Approximate values from a learned model (not calculations):

crystal, space group, system, theory, work function [eV]
cerium rhodium germanide (CeRhGe2), "Cmcm, orthorhombic", (010) surface plane, ML-r2SCAN, 4.5
AlCu2, Pnma, (012) surface, ML-r2SCAN, 4.6
hafnium iron germanide (HfFe4Ge2), "P4_2/m, tetragonal", (001) surface plane, ML-r2SCAN, 4.4
FeNi2Rh intermetallic, "I4/mmm, tetragonal", (110) surface plane, ML-r2SCAN, 4.4
titanium nitride (Ti3N2), "C2/m, monoclinic", (40-1) surface plane, ML-r2SCAN, 3.2
cerium palladium germanide (CePd2Ge), "Pnma, orthorhombic", (101) surface plane, ML-r2SCAN, 2.8
Be3Nb2In3N, I4/mmm, (001) surface, ML-r2SCAN, 3.9
ordered TiSn0.5Si0.5, "P2_1/m, monoclinic", (011) surface plane, ML-r2SCAN, 4.2